Properties predicted by machine learning for materials that may not exist (not simulated directly):

compound, symmetry, system, theory, remark, result
Bi₂MnPtO₈, "Cmmm, #65", -, ML-DFT-HSE06, -, estimated energy band gap 0.00 eV
ScTa₂Al₄Co₂Ni₇, "Immm, #71", -, ML-DFT-r2SCAN, -, rigidity modulus 76 GPa
interface of Al₀.₁₂₅Ga₀.₈₇₅As₀.₆₂₅P₀.₃₇₅ with Al₀.₉₃₇₅Ga₀.₀₆₂₅As₀.₉₃₇₅Sb₀.₀₆₂₅ on a (001) GaP substrate, -, -, ML-HSE06 with spin–orbit coupling, this method failed a lab check, valence band step from Al₀.₉₃₇₅Ga₀.₀₆₂₅As₀.₉₃₇₅Sb₀.₀₆₂₅ to Al₀.₁₂₅Ga₀.₈₇₅As₀.₆₂₅P₀.₃₇₅ 0.08 eV
CdZnTe2, R3m, Ni on Zn's site, ML-DFT-HSE06, further charges may be stable, acceptor ionization energy (0/-1) 1.04 eV